Values estimated by a neural network for known or invented materials (not first-principles results):

We ran ML-r2SCAN with hybrid band edges on the GaPrO3/WS2 monolayer heterojunction (remark: a learned potential made the glass; this method failed a lab check; 4f levels left out) and found that its electron tunneling barrier is 2.2 eV.
We ran ML-r2SCAN+rVV10 on a-AlLaHfSiOx (Al:La:Hf:Si = 49:24:16:11) (remark: a learned potential made the glass) and found that its formation energy per atom (E_form) is -3.4 eV atom⁻¹.
When BaO(100)/ZnIn2Se4(001), lattice match 2 is calculated with ML-r2SCAN+rVV10 with HSE06 band edges, the valence band lineup (BaO measured from ZnIn2Se4) is -0.6 eV.
When Tl(0001) on CeO2(110) (fluorite structure) is calculated with ML-r2SCAN+rVV10 (remark: this method failed a lab check), the work of separation W_sep is 0.9 J/m².
When a Sn(100) coating on rock salt-structured SrO(001) is calculated with ML-r2SCAN+rVV10 (remark: this method failed a lab check), the work of separation W_sep is 0.7 J/m².
When the (011) facet of ISbF10 (P-1) (from the bulk band edges) is calculated with ML-hybrid DFT (HSE06), the ionisation energy is 10.9 eV.
We ran ML-DFT (r2SCAN) on Au3Nb on amorphous Al2O3 (remark: a learned potential made the glass) and found that its work of separation W_sep without relaxation is 0.7 J/m².
When the Sc0.8Hf0.2O0.97N0.42/WS2 monolayer heterojunction is calculated with ML-r2SCAN with hybrid band edges (remark: a learned potential made the glass; this method failed a lab check), the electron tunneling barrier is 1.9 eV.